Machine-learning estimates, not calculations

We ran ML-predicted r2SCAN+rVV10 on a film of ScSi(001) [Cmcm] on TaN(10-10) [P-62m] and found that its work of separation W_sep is 3.3 J m-2.

We ran ML-predicted r2SCAN+rVV10 on a film of WSe2(0001) [P6_3/mmc] on Ba3MgNb2O9(0001) [P-3m1] and found that its work of separation W_sep is 0.5 J m-2.

When I4/mmm BaO2(001) on Pnma Sb2S3(100) is calculated with ML-predicted r2SCAN+rVV10, the work of separation W_sep is 0.3 J m-2.

We ran ML-predicted r2SCAN+rVV10 on a film of SrAg5(0001) [P6/mmm] on In(101) [I4/mmm] and found that its work of separation W_sep is 1.7 J m-2.

When a film of Al(100) [Fm-3m] on NdN(100) [Fm-3m] is calculated with ML-predicted r2SCAN+rVV10 (remark: this method failed a lab check: work of separation), the work of separation W_sep is 1.3 J m-2.

We ran ML-predicted r2SCAN+rVV10 on a film of LuS(100) [Fm-3m] on Sr2ZnN2(110) [I4/mmm] (remark: this method failed a lab check: work of separation) and found that its work of separation W_sep is 1.5 J m-2.

When P42/mnm SnO2(100) on I41/amd GdVO4(100) is calculated with ML-predicted r2SCAN+rVV10, the work of separation W_sep is 0.7 J m-2.

When a film of PaAs(100) [Fm-3m] on GaN(110) [F-43m] is calculated with ML-predicted r2SCAN+rVV10 (remark: this method failed a lab check: work of separation), the work of separation W_sep is 1.7 J m-2.

When a film of Ti2GaC(0001) [P6_3/mmc] on KLaTe2(10-14) [R-3m] is calculated with ML-predicted r2SCAN+rVV10 (remark: this method failed a lab check: work of separation), the work of separation W_sep is 1.5 J m-2.

We ran ML-predicted r2SCAN+rVV10 on a film of Bi2Ir2O7(100) [Fd-3m] on BaTiF6(10-10) [R-3m] (remark: this method failed a lab check: work of separation) and found that its work of separation W_sep is 0.5 J m-2.

When a film of AuSn(10-11) [P6_3/mmc] on RbCaF3(100) [Pm-3m] is calculated with ML-predicted r2SCAN+rVV10 (remark: this method failed a lab check: work of separation), the work of separation W_sep is 0.5 J m-2.

We ran ML-predicted r2SCAN+rVV10 on a film of LaRh(010) [Cmcm] on PdCoO2(01-12) [R-3m] and found that its work of separation W_sep is 2.4 J m-2.